ML-r2SCAN+rVV10 with HSE06 band edges predicts that ScAlN2(110) (Pmc2_1) [wurtzite (10-10)] deposited on SrTe(100) (Fm-3m) has a valence band offset E_v(ScAlN2) − E_v(SrTe) of -1.03 eV.
ML-r2SCAN+U gives Cs2MnSn3O8 in R3m a m_h of 6.1 mₑ.
ML-HSE06 predicts that the (110) Rb3Y2(AsO4)3 surface in Ia-3d (from the bulk band edges) has an ionization potential (IP) of 7.21 eV.
ML-r²SCAN gives LaGd3In2Rh2O12 in P2_1/c a shear modulus G of 69 GPa.
ML-r2SCAN+rVV10 gives Zr-doped Al2O3 glass (15 cation % Zr) (remark: a learned potential made the glass) an elastic modulus of 157 GPa.
ML-r2SCAN+rVV10 with HSE06 band edges gives the PdBi2/single-layer ZrNCl contact (remark: this method failed a lab check) an n-type SBH of 0.14 eV.
ML-r²SCAN gives Dy on c-BN(001) an interfacial energy of 0.88 J/m2.
ML-r²SCAN gives CsBiSnTe3 in P21/m an ε_elec from r2SCAN of 10.7.
ML-r²SCAN predicts that a neutral selenium vacancy (VSe) in Rb2Pd3Se4 in Fmmm (Se-rich conditions) has a ΔE_f of 2.19 eV.
ML-RPBE gives the (001) Rh4Ag4Ru6Te surface in P4mm a COOH adsorption energy (RPBE) of 0.10 eV.
ML-r²SCAN gives Mg6Si5P16OsPb3 in I-4 (absolute temperature 300 K) a lattice thermal conductivity κ_pure of isotopically pure material of 5.8 W/(m K).
ML-r²SCAN gives the (110) ScAlCuAu surface in Pmc2_1 a surface energy per unit area of 1.44 J/m2.
ML-HSE06 gives antimony replacing germanium (SbGe) in orthorhombic Ru2Ge3 (remark: further charges may be stable) a (+/0) donor level above the valence band of 0.85 eV.
ML-r2SCAN+rVV10 predicts that CaMg2Bi2(0001) (P-3m1)/Ba2ZnN2(101) (I4/mmm), coincidence cell 2 (remark: this method failed a lab check) has a work of separation of 1.18 J/m2.
ML-r²SCAN gives a neutral copper vacancy (VCu) in CaCuF6 in P-1 (Cu-rich conditions) a ΔE_f of 8.15 eV.
ML-r2SCAN with HSE06 band edges gives a barium vacancy (VBa) in Ba3B2S6 in C2/c (under the most favorable growth conditions for the defect) (remark: further charges may be stable) a midgap formation energy of 0.52 eV.
ML-r²SCAN gives CuSe2 in P6_3/mmc a formation enthalpy of -0.07 eV atom⁻¹.
ML-r²SCAN predicts that Cu8Ti in P-1 has a shear modulus G of 53 GPa.
ML-HSE06 + spin-orbit coupling gives ZnS0.25Te0.75/GaAs0.875Sb0.125 on InAs(110) (remark: this method failed a lab check) a valence band offset E_v(ZnS0.25Te0.75) − E_v(GaAs0.875Sb0.125) of -0.54 eV.
ML-HSE06 + spin-orbit coupling gives the In0.0625Al0.9375As/In0.4375Al0.375Ga0.1875P heterojunction grown on GaAs(110) (remark: this method failed a lab check) a conduction band offset E_c(In0.4375Al0.375Ga0.1875P) − E_c(In0.0625Al0.9375As) of 0.08 eV.
ML-r2SCAN with HSE06's shift gives Si38.4Al3.3O11.1N47.2 glass (remark: a learned potential made the glass; this method failed a lab check) a predicted Tauc gap of 4.77 eV.
ML-r2SCAN+rVV10 with HSE06 band edges predicts that calcium replacing indium (CaIn) in Cs4In3AlTe8 in Cc (under the most favorable growth conditions for the defect) (remark: further charges may be stable) has a midgap formation energy of 0.67 eV.
ML-r2SCAN+rVV10 predicts that Ca(NH3)2Br2 in C2/m has an electron band mass of 0.41 mₑ.
ML-r2SCAN+U predicts that a pair of Cl_Ac and Ac_Cl antisite defects in La3AcO4Cl4 in R32 (charge: 0) has a formation energy of a pair of neighbouring anti-site defects of 7.43 eV.